| crystal | symmetry | case | theory | remark | result |
|---|---|---|---|---|---|
| orthorhombic HfCrB₄ (010) surface | Ibam | - | ML-DFT (r2SCAN) | - | E_surf 2.91 J/m2 |
| orthorhombic samarium cobaltite | Pbcm | - | ML-r2SCAN+U | without LO-TO splitting | highest-frequency Γ mode without LO–TO splitting 689 cm⁻¹ |
| cubic ruthenium | P4₁32 | dilute solid solution of silicon | ML-DFT (r2SCAN) | - | E_sol relative to the pure solute element -0.75 eV |
| Sr2ScGaO5 | Ima2 | Mg on Ga's site | ML-r2SCAN with HSE06 band edges | further charges may be stable | charge-state transition level (0/1-) referenced to the VBM 0.72 eV |